The following values are all machine-learning estimates of the named functional's results, rather than calculations or measurements. Some random noise has been added.

For the B-Al pair (B_i–Al_Si) in Si-I, surrogate HSE06 gives the binding energy Eb (isolated defects minus complex) for neutral pair from neutral constituents as 1.85 eV.
Note on Br on Ge's site next to Se on Ge's site in diamond-cubic Ge (Fd-3m): E_bind (neutral pair from neutral constituents, energy cost of separating the pair) with surrogate HSE06 is 2.3 eV.
Within surrogate HSE06, the binding energy (positive if they attract) (between neutral defects) for Cr on Si's site next to interstitial Co in zinc-blende SiGe (F-43m, an ordered alloy) comes to about 1.8 eV.
If surrogate HSE06 is used for the Cr interstitial added to the Ga3V cluster in diamond-cubic Ge (remark: all defects neutral), the resulting interstitial trapping energy is 2.3 eV.
Question: For a vacancy with three P and one Mg on neighbouring lattice sites in diamond-cubic germanium, what is the total binding energy (energy released on assembling the neutral cluster from isolated neutral defects) in surrogate HSE06? Answer: about 6.0 eV.
We consider Au on Si's site next to vanadium on Si's site in zinc-blende SiGe (F-43m, an ordered alloy), for which the surrogate HSE06 binding energy (positive if they attract) (between neutral defects) is 1.1 eV.
The surrogate HSE06 prediction for the complex binding energy (neutral pair from neutral constituents, positive if bound) of a defect pair of substitutional S and Cl in an interstitial position in silicon-I is about 1.8 eV.
Result for Hf on Si's site next to S on Ge's site in zinc-blende SiGe (F-43m, an ordered alloy), surrogate HSE06 level, binding energy (positive if they attract) (between neutral defects): 1.2 eV.
The surrogate HSE06 functional places the pair binding energy for neutral pair from neutral constituents (energy released on pairing) for a defect pair of chlorine at an interstitial site and scandium at an interstitial site in elemental silicon at 1.1 eV.
Using surrogate HSE06, we find that the binding energy of the added interstitial for a vacancy decorated with one Zn on adjacent substitutional sites in Si-I with an extra W atom between lattice sites attached (remark: all defects neutral) is about 2.8 eV.
Density functional theory with surrogate HSE06 puts the interstitial-to-cluster binding energy for the S_i defect added to a cluster of three Te substituted next to a vacancy in Ge (remark: all defects neutral) at about 1.08 eV.
The surrogate HSE06 functional places the binding energy (positive if they attract) (between neutral defects) for the Ag(Ge)–B(Ge) complex in α-Ge at about 0.4 eV.
